ML-PBEsol predicts that Bi4Mn6O19 (I23) has a G-modulus of 67 GPa. ML-r²SCAN with HSE06 band edges predicts that H_i in TiAs2O7 (C2/c) (growth conditions giving the lowest defect formation energy) (remark: further charges may be stable) has an E_form (EF at midgap) of -0.20 eV.